arsenene monolayer supported on tungsten (100) by ML-r2SCAN+rVV10 => unrelaxed work of separation 5.23 J/m²
I₆KLuRb₂ (space group Fm-3m, #225) by ML-r2SCAN+rVV10 => hole mass 1.51 m_e
LiCuF6 (space group R-3) by ML-r2SCAN+rVV10 => mean electron mass 8.1 electron masses
Al₁₇Mg₄Pt₆ (space group P6₃mc, #186) by ML-DFT (r2SCAN) => shear modulus 58 GPa
crystalline TaAlN₂/hafnium oxide interface, with 2 interfacial O atoms per nm² by ML-DFT (r2SCAN) (remark: a learned potential made the glass) => unrelaxed work of separation 3.36 J/m²
In₀.₁₈₇₅Ga₀.₈₁₂₅As₀.₆₂₅Sb₀.₃₇₅/gallium antimonide heterojunction on InP₀.₈₁₂₅Sb₀.₁₈₇₅(001) by ML-HSE06 + SOC (remark: this method failed a lab check) => electron barrier from the first layer into the second 0.63 eV
Zn5OSe4 (space group I-4m2) by ML-DFT (r2SCAN) => shear modulus 30.1 GPa
Cr (space group Im-3m, #229), dilute Ru impurity by ML-DFT (r2SCAN) => heat of solution from its element 0.41 eV
GeNi₃O₆ (space group R3, #146) by ML-r2SCAN+U => bulk modulus 220 GPa
amorphous Te18Si16As10Se56 by ML-r2SCAN+D3 (remark: a learned potential made the glass) => formation energy -0.18 eV/atom
In₄O₁₂Sn₃ (space group P1, #1), Al_Sn defect by ML-hybrid DFT (HSE06) (remark: further charges may be stable) => transition level above valence band (+1/0) 0.89 eV
In₂PbSe₂Te₂ (space group Cccm, #66) by ML-DFT (r2SCAN) => electronic permittivity 10.1
zirconium triselenide monolayer supported on iron (110) by ML-r2SCAN+rVV10 with HSE06 band edges (remark: this method failed a lab check) => electron barrier 0.15 eV
In0.5Ga0.5As/Zn0.0625Cd0.25Mg0.6875Se on In0.375Al0.625As(001) by ML-HSE06 + SOC (remark: this method failed a lab check) => electron barrier from the first layer into the second 0.62 eV
As₂In₃LiSe₂ (space group Fmm2, #42) by ML-HSE06+D3 => energy of formation -0.61 eV per atom
HgPt2S3 (space group P41212), Li on Hg's site, in the growth that favours it most by ML-r2SCAN with HSE06 band edges (remark: further charges may be stable) => formation energy with Fermi level in mid gap 0.17 eV
a-(TiO₂)₀.₅₃(HfO₂)₀.₄₇ by ML-r2SCAN+rVV10 (remark: a learned potential made the glass) => Young's modulus 136 GPa
hexagonal Ta₂AlC (0001) contact to monoclinic gallium oxide (100) by ML-r2SCAN+rVV10 with HSE06 band edges (remark: this method failed a lab check) => electron barrier 0.00 eV
largely disordered InTi/hafnium oxide interface by ML-DFT (r2SCAN) (remark: a learned potential made the glass) => unrelaxed work of separation 2.43 J/m²
Ba₂MgN₄W (space group Cc, #9) by ML-DFT (r2SCAN) => bulk modulus 76 GPa
Ba₇Cl₃H₁₁O (space group P-1, #2) by ML-r2SCAN+rVV10 => hole mass 2.72 m_e
Ga₁₆S₃₁Sr₈ (space group P1, #1), temperature: 300 by ML-DFT (r2SCAN) => mean lattice thermal conductivity with one isotope of each element at 300 K by the Boltzmann equation in r2SCAN 0.84 W/(m K)
a-(HfO₂)₀.₇₈(B₂O₃)₀.₁₃₄(Ga₂O₃)₀.₀₈₅ by ML-r2SCAN+rVV10 (remark: a learned potential made the glass) => Young's modulus 127 GPa
double perovskite IrO₆Sr₂Y (space group P2₁/c, #14) by ML-DFT (r2SCAN) => energy of formation -2.60 eV per atom